Estimates, from a fitted model

For each compound: ML-estimated highest optical phonon frequency [cm-1]; ML-estimated volume per atom [Å³/atom]; ML-estimated formation enthalpy [eV/atom]
Rb2PtBr6 (rubidium hexabromoplatinate) | 238, 31.6, -1.2
Gd0.96Sm0.04H3S3 | 2160, 15.52, -1.0
PtSi2 | 398, 15.51, -0.44
cubic ZnNi1.75O0.06Sb0.94 (Fm-3m) | 256, 14.06, -0.27
H8S2I2N16O2 | 3445, 13.39, 0.17
ZnMnN2 | 687, 11.10, -0.33
Cs0.98Ag0.02Tl0.9Cl3 | 276, 33.2, -1.5
Ag2Cr4Fe3O13 | 712, 10.56, -1.8
NiSb3 | 230, 23.1, -0.17
SrCo2 (I4/mmm) | 238, 18.21, 0.11
NbTeO | 586, 19.66, -1.6
WBaCs2Br8 | 221, 35.8, -1.6
Ag2Cu(WO4)2 | 940, 12.94, -1.5
Fe2.9Ti0.1S4 | 392, 16.69, -0.60
orthorhombic CdP2O5 (Cmcm) | 1199, 13.14, -2.1
Sr2C | 359, 29.7, -0.01
LaHo3CrSb5 | 199, 26.3, -1.0
RbSmI4O12 | 812, 16.59, -1.0
Na4As2Hg | 266, 27.8, -0.46
Na4TiO4 (sodium orthotitanate) | 729, 13.98, -2.4
Ti0.91Sn0.09PbO3 | 771, 12.87, -2.5
Ti0.39Fe2.61O4 | 694, 10.61, -1.9
orthorhombic RuDyO3 (Pnma) | 630, 11.48, -2.5
Cs2OsCl6 (cesium hexachloroosmate) | 355, 29.6, -1.5